TiSe₂SO₈ (space group Cc); ML-HSE06, on the structure from r2SCAN+rVV10; HSE06 electronic dielectric constant 3.58
AgTbBaS₃ (space group C2/m); ML-r2SCAN; r2SCAN high-frequency relative permittivity 6.08
Sr6Cr3W5O22 (space group R32); ML-HSE06; optical dielectric constant 6.17
ordered Mg₀.₇₅Zn₀.₂₅O (space group P3₁12); ML-HSE06; optical dielectric constant 3.20
stillwellite-type LaGeBO₅ (space group P3₁21); ML-r2SCAN; r2SCAN high-frequency relative permittivity 3.45
BaSiH₄ (space group Pnma); ML-HSE06; optical dielectric constant 4.58
Ga₂Ba₃As₄ (space group C2/c); ML-HSE06; optical dielectric constant 9.1
LuYGdSbO₇ (space group I4/m); ML-HSE06, on the structure from r2SCAN; optical dielectric constant 3.90